Estimated by a model fitted to DFT

ML-r²SCAN+rVV10 gives a TiSi2(111) [Fddd]/orthorhombic OsP2(010) stack (remark: this method failed a lab check: work of separation) a separation work of 2.28 J/m2.
ML-r²SCAN+rVV10 predicts that a B1 ThSe(100)/tetragonal HgCdTe2(001) [zincblende (100)] stack (remark: this method failed a lab check: work of separation) has a separation work of 0.99 J/m2.